Task: estimate the ML-r2SCAN+U result for Ca2MgSi2O7 (11-1) (P2_1/c).
Answer: IP 6.14 eV

Q: What does ML-r²SCAN give for CoMn3Pt12 (P4/mmm)?
A: The estimated bandgap energy is 0.00 eV.

Task: estimate the ML-r²SCAN result for GaRhS3 (P-1).
Answer: conduction-band effective mass 1.08 m₀

Task: estimate the ML model of a dielectric-dependent hybrid + SOC result for the β-AlGaO3/β-AlInxGa1−xO3 (x = 0.25) interface on β-ScGaO3(−201) (remark: this method failed a lab check).
Answer: CBM of β-AlIn0.25Ga0.75O3 relative to β-AlGaO3 -0.24 eV

Q: What does ML-HSE06 + SOC give for the GaN/Mg0.125Cd0.125Zn0.75O interface on Mg0.0625Zn0.9375O(0001) (remark: this method failed a lab check)?
A: The CBM of Mg0.125Cd0.125Zn0.75O relative to GaN is -0.46 eV.

Task: estimate the ML-r²SCAN result for amorphous S58La35Y7 oxide (remark: a learned potential made the glass).
Answer: estimated band gap including tail states 4.22 eV

Task: estimate the ML-r²SCAN result for Ga6B (10-2) (P1).
Answer: surface energy σ 0.68 J/m²

Q: What does ML-r2SCAN+rVV10 give for amorphous cobalt-sulfur (31 at.% Co and 69 at.% S) (remark: a learned potential made the glass)?
A: The Young modulus is 43.3 GPa.

Q: What does ML-r²SCAN give for a pair of Ir_In and In_Ir antisite defects in IrInGe (P4/nmm) (charge: 0)?
A: The energy required to interchange two atoms on nearby lattice sites is 2.64 eV.

Q: What does ML-r2SCAN+rVV10 give for amorphous Zr25.4La8.7Nb5.6O25.3N35 (remark: a learned potential made the glass)?
A: The Young modulus is 124 GPa.

Task: estimate the ML model of a dielectric-dependent hybrid + SOC result for the β-Ga2O3/β-(AlxGa1−x)2O3 (x = 0.625) interface on β-Ga2O3(−201) (remark: this method failed a lab check).
Answer: VBM of β-Ga2O3 relative to β-Al1.25Ga0.75O3 0.27 eV

Q: What does ML-r2SCAN+rVV10 give for amorphous Si23Al10.3B2.1O64.6 (remark: a learned potential made the glass)?
A: The density is 2.34 g/cm3.

Task: estimate the ML-r2SCAN with hybrid band edges result for amorphous Sc0.5Zr0.5O1.5N0.17 on 4H-SiC (remark: a learned potential made the glass; this method failed a lab check).
Answer: CBM of Sc0.5Zr0.5O1.5N0.17 relative to 4H-SiC 0.19 eV

Q: What does ML-r2SCAN+rVV10 give for Ru2P2Se (Pma2)?
A: The bulk modulus B is 190 GPa.

Q: What does ML-r2SCAN with hybrid band edges give for amorphous Cd0.8Al0.2O1.1 on GaN (remark: a learned potential made the glass; this method failed a lab check)?
A: The CBM of Cd0.8Al0.2O1.1 relative to GaN is -1.32 eV.

Q: What does ML-r²SCAN give for YAl3C3 (P6_3mc)?
A: The mh is 0.54 m₀.